A fitted model's guesses for real and hypothetical materials.

Calculations on Fm-3m TaN(100) on Pm-3m YMg(100) with ML-r2SCAN+rVV10 (remark: this method failed a lab check) yield a work of separation W_sep of 2.34 J/m2.
Calculations on N-site C (C_{N}) in MgHfN2 (magnesium hafnium nitride) (I41/amd) with ML-DFT-HSE06 (remark: further charges may be stable) yield a (+/0) charge transition level above the VBM of 0.20 eV.